A fitted model's guesses (not calculations).

Pu4ZnCo9Sn4N5 (P4/mmm) by ML-r²SCAN → reflectance (650 nm) 51 %
AlPS₄ (I4̄), S interstitial, at the defect's most favorable μ limit by ML-r²SCAN with HSE06 band edges (remark: further charges may be stable) → formation energy with Fermi level at valence band top (charge +2) 0.1 eV